Estimated by a model fitted to DFT

monoclinic HfO2 in P2_1/c, complex of a Lu-on-Hf substitution and a Ni interstitial by ML-predicted HSE06 (remark: shallow levels aren't counted) → triple acceptor level (-2/-3) below Ec 0.03 eV
wurtzite AlN in P6_3mc, complex of a S-on-N substitution and an O interstitial by ML-estimated HSE06 (remark: shallow levels aren't counted) → transition level (+1/-1) below Ec 3.11 eV